Task: estimate the ML-r2SCAN+U result for Be3Cu4O12SeSi3 (Cc) (at 300 K).
Answer: lattice thermal conductivity without isotope scattering 3.14 W/m-K

Task: estimate the ML-r2SCAN result for Ag2Ca2Si5O13 (P-1).
Answer: direction-averaged phonon thermal conductivity of the isotopically pure crystal at 300 K from the Boltzmann transport equation with r2SCAN 1.40 W/m-K

Q: What does ML-r2SCAN give for AgGaO8Si3 (P-1) (at 300 K)?
A: The lattice thermal conductivity without isotope scattering is 1.37 W/m-K.

Task: estimate the ML-r2SCAN+rVV10 result for Cl6Rb2Sn (Fm-3m) (at 300 K).
Answer: lattice thermal conductivity without isotope scattering 0.64 W/m-K

Q: What does ML-r2SCAN give for Bi2O7Ra2 (Imma) (temperature: 300)?
A: The direction-averaged phonon thermal conductivity of the isotopically pure crystal at 300 K from the Boltzmann transport equation with r2SCAN is 2.16 W/m-K.

Task: estimate the ML-r2SCAN result for BeCF7Na3Sc2 (R-3m) (at 300 K).
Answer: lattice thermal conductivity without isotope scattering 2.98 W/m-K

Task: estimate the ML-r2SCAN+U result for AgF3Ni (P63/mmc) (at 300 K).
Answer: lattice thermal conductivity without isotope scattering 2.14 W/m-K

Q: What does ML-r2SCAN give for Ir3RhSe6 (P-1) (temperature: 300)?
A: The direction-averaged phonon thermal conductivity of the isotopically pure crystal at 300 K from the Boltzmann transport equation with r2SCAN is 13.5 W/m-K.

Task: estimate the ML-r2SCAN result for AgPtF4 (P-3) (at 300 K).
Answer: lattice thermal conductivity without isotope scattering 1.10 W/m-K

Task: estimate the ML-r2SCAN+rVV10 result for BaMg2P2 (P-3m1).
Answer: direction-averaged phonon thermal conductivity of the isotopically pure crystal at 300 K from the Boltzmann transport equation with r2SCAN 7.2 W/m-K

Q: What does ML-r2SCAN give for GeO6SnTi (P21/c) (temperature: 300)?
A: The direction-averaged phonon thermal conductivity of the isotopically pure crystal at 300 K from the Boltzmann transport equation with r2SCAN is 10.3 W/m-K.

Q: What does ML-r2SCAN+U give for Rb2Ni(H2P2O7)2·2H2O (P-1) (at 300 K)?
A: The lattice thermal conductivity without isotope scattering is 1.03 W/m-K.

Task: estimate the ML-r2SCAN result for Ac2O2Se (I41/a) (temperature: 300).
Answer: direction-averaged phonon thermal conductivity of the isotopically pure crystal at 300 K from the Boltzmann transport equation with r2SCAN 6.6 W/m-K

Q: What does ML-r2SCAN give for TaRhSn (F-43m) (temperature: 300)?
A: The direction-averaged phonon thermal conductivity of the isotopically pure crystal at 300 K from the Boltzmann transport equation with r2SCAN is 20.3 W/m-K.

Task: estimate the ML-r2SCAN result for In2Rh2Ti2VY (F-43m) (temperature: 300).
Answer: direction-averaged phonon thermal conductivity of the isotopically pure crystal at 300 K from the Boltzmann transport equation with r2SCAN 4.7 W/m-K

Task: estimate the ML-r2SCAN result for Mo2O30Sm10Te3 (Ama2).
Answer: direction-averaged phonon thermal conductivity of the isotopically pure crystal at 300 K from the Boltzmann transport equation with r2SCAN 2.14 W/m-K

Q: What does ML-r2SCAN give for LaO4Ta (P21/c) (temperature: 300)?
A: The direction-averaged phonon thermal conductivity of the isotopically pure crystal at 300 K from the Boltzmann transport equation with r2SCAN is 2.45 W/m-K.

Task: estimate the ML-r2SCAN+rVV10 result for CsHoTe2 (R-3m) (at 300 K).
Answer: lattice thermal conductivity without isotope scattering 2.27 W/m-K

Q: What does ML-r2SCAN give for AsCuGa2P2 (I-4m2) (temperature: 300)?
A: The direction-averaged phonon thermal conductivity of the isotopically pure crystal at 300 K from the Boltzmann transport equation with r2SCAN is 18.7 W/m-K.

Q: What does ML-r2SCAN give for olivine-type GeNaO4Tb (temperature: 300)?
A: The direction-averaged phonon thermal conductivity of the isotopically pure crystal at 300 K from the Boltzmann transport equation with r2SCAN is 4.5 W/m-K.

Task: estimate the ML-r2SCAN result for Li2MgO4Pb (P-1) (at 300 K).
Answer: lattice thermal conductivity without isotope scattering 3.3 W/m-K

Q: What does ML-r2SCAN give for Ba6O10PbTe (P21/m) (temperature: 300)?
A: The direction-averaged phonon thermal conductivity of the isotopically pure crystal at 300 K from the Boltzmann transport equation with r2SCAN is 0.90 W/m-K.

Task: estimate the ML-r2SCAN result for BiCsNbTe4 (Pbcm) (temperature: 300).
Answer: direction-averaged phonon thermal conductivity of the isotopically pure crystal at 300 K from the Boltzmann transport equation with r2SCAN 0.53 W/m-K

Task: estimate the ML-r2SCAN result for P2Rh (P21/c) (at 300 K).
Answer: lattice thermal conductivity without isotope scattering 47 W/m-K